{"formula": "Ta₂O₅(11-1) surface", "sg": "No. 15", "case": "from the bulk band edges", "xc": "ML-r2SCAN meta-GGA", "ionization potential [eV]": 7.82}